Surrogate-model predictions

Q: What does ML-estimated HSE06 give for Si on Al's site next to Si on N's site in wurtzite AlN?
A: The pair binding energy (Si_Al(+1) + Si_N(0) → Si_Al–Si_N(+1)) is 0.73 eV.